Compound, Space group, Functional, Estimated Eg [eV]
trigonal CsGaMo2O8, P-3m1, ML-HSE, 5.63
monoclinic CaPbAl4O8, P2_1, ML-HSE, 5.17
orthorhombic BaSrZnSe3, Cmcm, ML-HSE, 2.71
C17H13NO, P-1, ML-HSE, 3.29
tetragonal K2Co2Ag5Se8, I4/mmm, ML-HSE, 0.00
monoclinic Sc2In3Ga10Se15S5, P2_1/m, ML-DD-r2SCANH with spin-orbit coupling, 1.25
Lu2Ge2O7, Pnma, ML-HSE, 5.39
orthorhombic CsPS2Cl2, Pnma, ML-GW (G0W0@r2SCAN), 5.48